formula; symmetry; system; functional; result
Cd₂AsF₁₀H; P1̄; -; ML-r2SCAN+rVV10; energy separation to the next conduction band 2.55 eV
ZrBeMnMo₂Ta₂Si; Fmmm; -; ML-r²SCAN; maximum on-site magnetic moment 2.62 μB
Sr3Gd9Mn5Te18O7; C2/c; -; ML-r2SCAN+U; maximum on-site magnetic moment 6.4 μB
AuMo₆InCr₆V₁₀; R3̄m; -; ML-r²SCAN; Im ε_inter at ħω = 5 eV 11.2
Sr2Cu3O4F2; I4/mmm; at 300 K; ML-r²SCAN; percent of heat-carrying phonon scattering due to four-phonon processes 14.9
Al₂Zn₂Fe₃; R3̄m; -; ML-r²SCAN; average speed of sound 3.28 km/s
Ca₂BaCs₃F₉; P3̄m1; -; ML-r2SCAN shifted to the HSE06 gap + spin-orbit coupling; theoretical maximum power conversion efficiency of a 0.5 μm thick solar cell from direct absorption 0.0 %
AuMg4; I4/m; -; ML-r²SCAN; daylight transmission at 10 nm thickness 19.7 %